These calculated values have been blurred a little, so none is exact

## 4H-SiC [P63mc], Cl on C's site next to Ti on Si's site
approximate HSE06 results
binding energy (positive if they attract) (between neutral defects): 1.51 eV